Estimated by a model fitted to DFT

Calculations on the 1NN complex of Re occupying one Hf site with Re substituting for Hf in polar orthorhombic HfO2 (Pca21) with ML-predicted HSE06 (remark: shallow levels aren't counted) yield a charge transition level (+2/+1) below the conduction band minimum of 2.38 eV. Calculations on As(C) diffusing via V(C) carrying total charge 0 in SiC (F-43m) (3C) with ML-HSE06 yield an activation energy for migration of 4.95 eV.